Properties predicted by machine learning for known or invented materials (not calculations)

Ba3CuTi4O12 (space group I4mm), (100) surface, from the bulk band edges | ML-r2SCAN | VBM depth below vacuum: 5.39 eV
BaAgSF (space group P4/nmm), (100) slab, from the bulk band edges | ML-HSE06 | VBM depth below vacuum: 4.64 eV
ReBi₂₄I₃O₄₈ (space group P2₁/c), (011) slab, from the bulk band edges | ML-r2SCAN | VBM depth below vacuum: 4.89 eV
AlMoO₃ (space group P1̄), (010) slab, from the bulk band edges | ML-r2SCAN+U | VBM depth below vacuum: 5.58 eV
Rb₂ScSn₃I₆F₂₉ (space group P1̄), (001) slab, from the bulk band edges | ML-r2SCAN | VBM depth below vacuum: 7.42 eV
Ga₂ZrS₆ (space group C2/m), (110) slab, from the bulk band edges | ML-HSE06 | VBM depth below vacuum: 6.33 eV
In4FeCuO8 (space group R3m), (02-21) surface, from the bulk band edges | ML-r2SCAN+U | VBM depth below vacuum: 5.09 eV
K₂(NH₃)₂B₁₂H₁₂ (space group P3̄m1), (011̄3) slab, from the bulk band edges | ML-r2SCAN+rVV10 | VBM depth below vacuum: 7.08 eV